At the ML-r2SCAN level, Cu3TaTeS3 in R3m shows an ε<sub>ion</sub> of 0.307.

According to ML-r2SCAN, Cu<sub>2</sub>SnF<sub>8</sub> in C2/m, no. 12 has an ε<sub>ion</sub> of 4.02.